Estimates for ideal, clean interfaces

| Crystal | Functional | Remark | Work of separation [J/m²] |
|---|---|---|---|
| P-3m1 Tm2O2S(0001) on P-3m1 MgBe2N2(0001) | surrogate r2SCAN+rVV10 | - | 1.12 |
| Cmcm YGe3(001)/P-3m1 NiTe2(0001) | surrogate r2SCAN+rVV10 | - | 1.02 |
| P63/mmc Mg(0001)/R-3m RbDyO2(10-14) | surrogate r2SCAN+rVV10 | this method failed a lab check: work of separation | 0.67 |
| Cmmm Ta5B6(010)/I4/mmm TiH2(101) | surrogate r2SCAN+rVV10 | - | 3.48 |
| I4/mmm Ca4P2O(001)/F-43m ThNiSn(100) | surrogate r2SCAN+rVV10 | - | 1.8 |
| Pm-3m SrHg(100)/P-43m Cu3NbSe4(100) | surrogate r2SCAN+rVV10 | this method failed a lab check: work of separation | 1.71 |
| Im-3m W(100)/Pm-3m CsCl(100) | surrogate r2SCAN+rVV10 | this method failed a lab check: work of separation | 0.79 |
| Pm-3m CuAu3(110)/Fm-3m Pb(110) | surrogate r2SCAN+rVV10 | - | 1.82 |
| P63/mmc Sm(0001)/P4/nmm LaCuOSe(101) | surrogate r2SCAN+rVV10 | this method failed a lab check: work of separation | 1.87 |
| Pm-3m ScAl3(110)/P-3m1 Ba5Nb4O15(0001) | surrogate r2SCAN+rVV10 | this method failed a lab check: work of separation | 0.99 |
| Fm-3m Ir(111)/Pm-3m ScRh3(110) | surrogate r2SCAN+rVV10 | - | 4.39 |
| F-43m LiAlSi(100)/P4/nmm LaCuOSe(100) | surrogate r2SCAN+rVV10 | - | 1.46 |
| P63/mmc Tc(0001)/Cmcm VB(010) | surrogate r2SCAN+rVV10 | - | 5.7 |
| R-3m B6As(01-12)/R-3m SrCN2(01-12) | surrogate r2SCAN+rVV10 | - | 1.38 |
| N-terminated Ti3AlN(111) (antiperovskite structure) covered by Ce(001) | surrogate r2SCAN+rVV10 | this method has passed no lab check, and failed one on pairs that react | 2.99 |
| I4/mmm SrGa4(101)/P4/mmm FePt(101) | surrogate r2SCAN+rVV10 | - | 2.91 |
| Fddd TiSi2(010)/I4/mcm Co2B(101) | surrogate r2SCAN+rVV10 | - | 3.72 |
| F-43m CdSe(110)/Pnma Sr3GeO(100) | surrogate r2SCAN+rVV10 | - | 1.08 |
| Im-3m Nb(100) on Pmn21 Ag3PS4(100) | surrogate r2SCAN+rVV10 | this method failed a lab check: work of separation | 3.65 |
| P63/mmc TaS2(0001)/R-3m Ti5Al2C3(0001) | surrogate r2SCAN+rVV10 | - | 3.39 |
| Fm-3m NaCl(100) on Pm-3m LaAlO3(110) | surrogate r2SCAN+rVV10 | - | 0.43 |
| P63/mcm Hf5Ge3(10-10) on Pm-3m TiIr3(100) | surrogate r2SCAN+rVV10 | - | 5.73 |
| I4/m Nb4N5(001)/P6/mmm LaZn5(11-21) | surrogate r2SCAN+rVV10 | - | 2.13 |
| Pm-3m NbRh3(110)/F-43m NdPdBi(110) | surrogate r2SCAN+rVV10 | this method failed a lab check: work of separation | 3.04 |